At the ML-r2SCAN+rVV10 shifted to the HSE06 gap level, C12H14N2MnO4 (C2/c) shows an Abbe number V_d of 33.0.
At the ML-r2SCAN+rVV10 shifted to the HSE06 gap level, K2FrBr3 (P-3m1) shows an Abbe number V_d of 37.7.